CaYPdF<sub>7</sub> (P2<sub>1</sub>); ML-r2SCAN+U; energy of formation: -3.5 eV per atom
Ag<sub>2</sub>CdGeTe<sub>4</sub> (I-4); ML-r2SCAN+rVV10 (remark: without LO-TO splitting); top optical phonon: 210 cm⁻¹